{"compound": "amorphous Si72Fe28 oxynitride with 50% N", "method": "ML-r2SCAN+rVV10", "remark": "a learned potential made the glass", "Young's modulus (Y) [GPa]": 145}
{"compound": "Sc2CrC3 (scandium chromium carbide)", "space_group": "#55", "system": "(001)-oriented surface", "method": "ML-DFT (r2SCAN)", "WF [eV]": 3.35}
{"compound": "Cu5Al7 intermetallic", "space_group": "#25", "method": "ML-DFT (r2SCAN)", "enthalpy of formation [eV atom⁻¹]": -0.15}
{"compound": "CaGdSnNbO7", "space_group": "#74", "method": "ML-DFT (r2SCAN)", "modulus of rigidity [GPa]": 97}
{"compound": "ScSi/c-BN(001)", "method": "ML-DFT (r2SCAN)", "interfacial energy [J/m²]": 2.42}
{"compound": "Cr2N (chromium nitride)", "space_group": "#14", "method": "ML-DFT (r2SCAN)", "room-temperature resistivity [μΩ·cm]": 76}
{"compound": "PdTe/Si(111), with Se segregation", "method": "ML-DFT (r2SCAN)", "interfacial energy [J/m²]": 0.08}
{"compound": "ScNi4In intermetallic", "space_group": "#216", "system": "neutral Ni vacancy (V_Ni), Ni-rich", "method": "ML-DFT (r2SCAN)", "E_form [eV]": 1.23}
{"compound": "Si0.21875Ge0.78125/Si0.71875Ge0.28125 heterojunction, strained to Si0.875Ge0.125 (001)", "method": "ML-HSE06 with spin–orbit coupling", "remark": "this method failed a lab check", "valence band discontinuity ΔEv (positive if higher in Si0.21875Ge0.78125) [eV]": 0.53}
{"compound": "Er on AlGaN2(000-1)", "method": "ML-DFT (r2SCAN)", "interfacial energy [J/m²]": -2.16}
{"compound": "MgS0.8125Se0.1875/Zn0.875Cd0.125Se heterojunction, strained to Ge (110)", "method": "ML-HSE06 with spin–orbit coupling", "remark": "this method failed a lab check", "valence band discontinuity ΔEv (positive if higher in MgS0.8125Se0.1875) [eV]": -1.37}
{"compound": "Ag3PSe4(110)/BaPdS2(010)", "method": "ML-r2SCAN+rVV10 with HSE06 band edges", "valence band discontinuity ΔEv (positive if higher in Ag3PSe4) [eV]": -0.06}
{"compound": "Mg15Al3In4OsW", "space_group": "Cm", "method": "ML-r2SCAN, quasi-harmonic to first order", "direction-averaged linear expansion coefficient αL(300 K) computed with the r2SCAN functional [ppm/°C]": 16.6}
{"compound": "HgSiSe3", "space_group": "#62", "method": "ML-DFT (r2SCAN)", "B0 [GPa]": 19.9}
{"compound": "Gd2SeO5", "space_group": "Pnma", "system": "(210) surface", "method": "ML-DFT (r2SCAN)", "VBM depth below vacuum [eV]": 6.07}
{"compound": "KAl2GeAs", "space_group": "#14", "method": "ML-r2SCAN+rVV10", "modulus of rigidity [GPa]": 30.5}
{"compound": "Zr4Ta3Ti8Nb3O39", "space_group": "P2/m", "method": "ML-PBEsol+U", "clamped-ion dielectric permittivity ε(∞)": 6.09}
{"compound": "amorphous Ta51Mg49 oxynitride with 23% N", "method": "ML-r2SCAN+rVV10", "remark": "a learned potential made the glass", "per-atom formation energy [eV atom⁻¹]": -2.60}
{"compound": "CsTbGeWO6", "space_group": "#4", "method": "ML-DFT (r2SCAN)", "remark": "4f levels left out", "estimated VBM–CBM gap [eV]": 2.14}
{"compound": "Hf2Pt3Si4 (hafnium platinum silicide)", "space_group": "#64", "system": "(001)-oriented surface", "method": "ML-DFT (r2SCAN)", "WF [eV]": 4.59}
{"compound": "Sm11O15N", "space_group": "#1", "method": "ML-DFT (r2SCAN)", "modulus of rigidity [GPa]": 56}
{"compound": "RuP2 (ruthenium phosphide)", "space_group": "#70", "system": "(010)-oriented surface, from the bulk band edges", "method": "ML-hybrid DFT (HSE06)", "VBM depth below vacuum [eV]": 6.00}
{"compound": "Cu2CdGeTe4(001) with a hexagonal La(0001) overlayer", "method": "ML-r2SCAN+rVV10 with HSE06 band edges", "remark": "this method failed a lab check", "electron Schottky barrier [eV]": 0.33}
{"compound": "amorphous Mg0.7Ta0.3O1.45 on 4H-SiC", "method": "ML-r2SCAN with hybrid band edges", "remark": "a learned potential made the glass; this method failed a lab check", "conduction band discontinuity ΔEc (positive if higher in Mg0.7Ta0.3O1.45) [eV]": 0.51}
{"compound": "CoCu3Al4 intermetallic", "space_group": "#229", "method": "ML-DFT (r2SCAN)", "room-temperature resistivity [μΩ·cm]": 7.4}
{"compound": "Sr3Ca8Ge10 (strontium calcium germanide)", "space_group": "#26", "system": "(120)-oriented surface", "method": "ML-DFT (r2SCAN)", "surface formation energy [J/m²]": 0.75}
{"compound": "Cd4EuSe5 (cadmium europium selenide)", "space_group": "#191", "system": "(10-12)-oriented surface", "method": "ML-DFT (r2SCAN)", "surface formation energy [J/m²]": 0.43}
{"compound": "Ga0.45In0.27Zn0.28O1.36 glass", "method": "ML-r2SCAN+rVV10", "remark": "a learned potential made the glass", "Young's modulus (Y) [GPa]": 104}
{"compound": "CeS2I2", "space_group": "#2", "method": "ML-r2SCAN and r2SCAN+rVV10", "clamped-ion dielectric permittivity ε(∞)": 6.05}
{"compound": "Al2V30Fe3Si5", "space_group": "C2/m", "method": "ML-DFT (r2SCAN)", "estimated VBM–CBM gap [eV]": 0.00}
{"compound": "Sr2AlTaO6 (strontium aluminum tantalum oxide)", "space_group": "#225", "method": "ML-DFT (r2SCAN)", "ε(0)": 23.8}
{"compound": "β-Al0.25Ga1.75O3/β-Al0.75In0.5Ga0.75O3 heterojunction, strained to β-In0.25Ga1.75O3 (001)", "method": "an ML model of a dielectric-dependent hybrid with spin–orbit coupling", "remark": "this method failed a lab check", "valence band discontinuity ΔEv (positive if higher in β-Al0.25Ga1.75O3) [eV]": -0.01}